Compound, Space group, Case, Functional, Result
CaSrAu2In2, P-3m1, -, ML-r²SCAN, shear modulus of elasticity 21.0 GPa
HfPd4I3, I4/mmm, -, ML-r²SCAN, plasma frequency 2.73 eV
Y2ZnTiO6, P2_1/c, -, ML-TASK, estimated band gap Eg 3.82 eV
Ge2PbO6, P4_2/mnm, (110) facet, ML-r²SCAN, ionization potential 7.74 eV